Estimates for ideal, clean interfaces

1. Pm-3n W(110) on Pna21 LiB3O5(100): ML-predicted r2SCAN+rVV10 (remark: this method failed a lab check: work of separation) ideal work of separation (W_sep) 1.33 J/m2
2. Cr3C2 (001) [Pnma]/TbZn (110) [Pm-3m] interface: ML-predicted r2SCAN+rVV10 ideal work of separation (W_sep) 3.48 J/m2
3. Mg (10-11) [P6_3/mmc]/CuAlS2 (101) [I-42d] interface: ML-predicted r2SCAN+rVV10 (remark: this method failed a lab check: work of separation) ideal work of separation (W_sep) 0.96 J/m2
4. ZrSiO4 (110) [I4_1/amd]/LaSF (001) [P4/nmm] interface: ML-predicted r2SCAN+rVV10 ideal work of separation (W_sep) 0.47 J/m2
5. ZrIr3 (111) [Pm-3m]/Fe4N (111) [Pm-3m] interface: ML-predicted r2SCAN+rVV10 ideal work of separation (W_sep) 5.46 J/m2
6. NbSe3 (10-1) [P2_1/m]/ThN (100) [Fm-3m] interface: ML-predicted r2SCAN+rVV10 ideal work of separation (W_sep) 1.48 J/m2
7. YNi2 (100) [Fd-3m]/YbPd (110) [Pm-3m] interface: ML-predicted r2SCAN+rVV10 ideal work of separation (W_sep) 2.44 J/m2
8. CdSe (10-10) [P6_3mc]/Li3P (0001) [P6_3/mmc] interface: ML-predicted r2SCAN+rVV10 ideal work of separation (W_sep) 0.96 J/m2
9. Ti3Se4 (10-10) [P6_3/m]/NaCl (110) [Fm-3m] interface: ML-predicted r2SCAN+rVV10 (remark: this method failed a lab check: work of separation) ideal work of separation (W_sep) 0.62 J/m2
10. Au (100) [Fm-3m]/Fe2B (001) [I4/mcm] interface: ML-predicted r2SCAN+rVV10 ideal work of separation (W_sep) 3.28 J/m2
11. Cr3C2 (001) [Pnma]/AlSb (100) [F-43m] interface: ML-predicted r2SCAN+rVV10 (remark: this method failed a lab check: work of separation) ideal work of separation (W_sep) 2.42 J/m2
12. Y2BiO2 (001) [I4/mmm]/InGaAs2 (001) [P-4m2] [zincblende (100)] interface: ML-predicted r2SCAN+rVV10 (remark: this method failed a lab check: work of separation) ideal work of separation (W_sep) 2.37 J/m2
13. TaMoN (001) [P4/nmm]/Pd (110) [Fm-3m] interface: ML-predicted r2SCAN+rVV10 ideal work of separation (W_sep) 2.7 J/m2
14. CuAl2 (211) [I4/mcm]/AlP (110) [F-43m] interface: ML-predicted r2SCAN+rVV10 (remark: this method failed a lab check: work of separation) ideal work of separation (W_sep) 1.34 J/m2
15. PrMg (111) [Pm-3m]/TiSi2 (001) [Fddd] interface: ML-predicted r2SCAN+rVV10 ideal work of separation (W_sep) 2.35 J/m2
16. TiH2 (101) [I4/mmm]/PdCoO2 (0001) [R-3m] interface: ML-predicted r2SCAN+rVV10 ideal work of separation (W_sep) 4.13 J/m2
17. V3B2 (110) [P4/mbm]/BaZnOS (010) [Cmcm] interface: ML-predicted r2SCAN+rVV10 (remark: this method failed a lab check: work of separation) ideal work of separation (W_sep) 1.8 J/m2
18. P63/mmc Al5C3N(0001) on R-3m CaCN2(01-12): ML-predicted r2SCAN+rVV10 ideal work of separation (W_sep) 0.57 J/m2
19. R-3m PtCoO2(11-20) on P-3m1 NiTe2(0001): ML-predicted r2SCAN+rVV10 ideal work of separation (W_sep) 1.32 J/m2
20. InSe (0001) [P-6m2]/CaGeN2 (100) [I-42d] interface: ML-predicted r2SCAN+rVV10 ideal work of separation (W_sep) 0.5 J/m2
21. P6/mmm ZrB2(11-20) on Fm-3m Ca(100): ML-predicted r2SCAN+rVV10 ideal work of separation (W_sep) 2.35 J/m2
22. ZrW2 (110) [Fd-3m]/Sr2GeSe4 (100) [Ama2] interface: ML-predicted r2SCAN+rVV10 (remark: this method failed a lab check: work of separation) ideal work of separation (W_sep) 2.38 J/m2
23. Rb2S (111) [Fm-3m]/Te2O5 (100) [P2_1] interface: ML-predicted r2SCAN+rVV10 ideal work of separation (W_sep) 0.66 J/m2
24. P63/mmc Ho(10-11) on C2 Ni5Ge3(110): ML-predicted r2SCAN+rVV10 ideal work of separation (W_sep) 3.6 J/m2
25. Li3PO4 (010)–Ba (110) interface: ML-predicted r2SCAN+rVV10 (remark: this method failed a lab check: a work of adhesion's change between two substrates) separation work 0.48 J/m2
26. NiMnSb (100) [F-43m]/Ta2N (11-2-1) [P-31m] interface: ML-predicted r2SCAN+rVV10 ideal work of separation (W_sep) 3.48 J/m2
27. TaIr3 (110) [Pm-3m]/Nb3Sn (100) [Pm-3n] interface: ML-predicted r2SCAN+rVV10 ideal work of separation (W_sep) 5.56 J/m2
28. Ba5Ta4O15 (0001) [P-3m1]/CaSe (100) [Fm-3m] interface: ML-predicted r2SCAN+rVV10 ideal work of separation (W_sep) 0.44 J/m2
29. Fm-3m Ag(111) on I-42d MgSiAs2(001): ML-predicted r2SCAN+rVV10 (remark: this method failed a lab check: work of separation) ideal work of separation (W_sep) 1.23 J/m2
30. Sc3InN (110) [Pm-3m]/CoSi (100) [P2_13] interface: ML-predicted r2SCAN+rVV10 ideal work of separation (W_sep) 2.81 J/m2
31. Pm-3m CsCl(110) on R-3m SrNiF6(10-10): ML-predicted r2SCAN+rVV10 ideal work of separation (W_sep) 0.37 J/m2
32. SrHg (110) [Pm-3m]/CuBr (110) [F-43m] interface: ML-predicted r2SCAN+rVV10 (remark: this method failed a lab check: work of separation) ideal work of separation (W_sep) 1.28 J/m2